Approximate values from a learned model for possibly hypothetical materials.

| Crystal | Symmetry | Functional | Predicted band gap [eV] |
|---|---|---|---|
| MgFeO(BO3) | Pnma | ML-GW (G0W0 from r2SCAN) | 3.28 |